Approximate values from a learned model for real and hypothetical materials (not simulated directly)

Q: What does ML-r2SCAN+rVV10 give for amorphous antimony-selenium-sulfur (29 at.% Sb, 23 at.% Se and 48 at.% S) (remark: a learned potential made the glass)?
A: The Young's modulus is 19.0 GPa.

Task: estimate the ML-r²SCAN result for zirconium-tungsten-boron amorphous alloy (81 at.% Zr, 3 at.% W and 16 at.% B) (remark: a learned potential made the glass; the modulus is about 15% above a fully relaxed glass's).
Answer: Young's modulus 80 GPa

Task: estimate the ML-r2SCAN+rVV10 result for a-Si16.1Ge9.4Al9.4O65.1 (remark: a learned potential made the glass).
Answer: Young's modulus 67 GPa

Task: estimate the ML-r2SCAN+rVV10 result for amorphous Hf63Y26Al11 oxide (remark: a learned potential made the glass).
Answer: Young's modulus 140 GPa

Q: What does ML-r2SCAN+rVV10 give for amorphous Zr51Al33Cu16 oxide (remark: a learned potential made the glass)?
A: The Young's modulus is 135 GPa.

Task: estimate the ML-r2SCAN+rVV10 result for a-Ta18.3Bi9.2Zn6.5O66 (remark: a learned potential made the glass).
Answer: Young's modulus 77 GPa

Task: estimate the ML-r2SCAN+rVV10 result for amorphous indium-silicon-sulfur (8 at.% In, 15 at.% Si and 77 at.% S) (remark: a learned potential made the glass).
Answer: Young's modulus 13.8 GPa

Q: What does ML-r²SCAN give for nickel-tantalum-boron-phosphorus amorphous alloy (50 at.% Ni, 24 at.% Ta, 22 at.% B and 4 at.% P) (remark: a learned potential made the glass; the modulus is about 15% above a fully relaxed glass's)?
A: The Young's modulus is 179 GPa.

Task: estimate the ML-r2SCAN+rVV10 result for amorphous Si4Se30Te66 (remark: a learned potential made the glass).
Answer: Young's modulus 17.4 GPa

Q: What does ML-r2SCAN+rVV10 give for amorphous gallium-indium-selenium (6 at.% Ga, 3 at.% In and 91 at.% Se) (remark: a learned potential made the glass)?
A: The Young's modulus is 14.3 GPa.

Q: What does ML-r2SCAN+rVV10 give for a-Si24Al10B6O36N24 (remark: a learned potential made the glass)?
A: The Young's modulus is 138 GPa.

Task: estimate the ML-r2SCAN+rVV10 result for a-Zr25.9Hf10.2Si3.1O24.9N35.8 (remark: a learned potential made the glass).
Answer: Young's modulus 154 GPa